Surrogate-model predictions

formula  theory  work of separation [J/m²]
P42/mnm MoO2(001) on P63/mmc Ta2AlC(0001)  ML-r2SCAN+rVV10  3.87